formula	symmetry	theory	ρ0λ product [×10⁻¹⁶ Ω m²]
BaAgInSn2	I-4m2	ML-r²SCAN	43.8
Ti₄WGe₅Sb₅	P4/n	ML-r²SCAN	33.0
Sb₂Mo₃Ir₃Ru₄	Cmc2₁	ML-r²SCAN	19.6
La₆B₃CSe₂	P3m1	ML-r2SCAN+rVV10	41.4
Ti₃Co	Pm-3n	ML-r²SCAN	14.1
Sc₂Rh₄PdSi₃	P-4m2	ML-r²SCAN	17.4
Co₄P₃Te₅	R3	ML-r²SCAN	44.2
La₃PdIn₅	P-6m2	ML-r²SCAN	37.9
Cr₃InPbS₂	R-3m	ML-r²SCAN	36.8
Ta5Si4Sn6	R-3c	ML-r²SCAN	30.7
Sc6Sn2AsTe3	C2/m	ML-r²SCAN	34.6
Sr₁₄Ca₄₄ZnSb₉	Imm2	ML-r²SCAN	83
SmTi₄Si₂	P4₂/mnm	ML-r²SCAN	26.8
Zn₄CuPdW₂	Cmmm	ML-r²SCAN	14.0
Ti6Mn3GaGe2Ir12	P-6m2	ML-r²SCAN	27.6
CaFeCuB₅	Imm2	ML-r²SCAN	55.4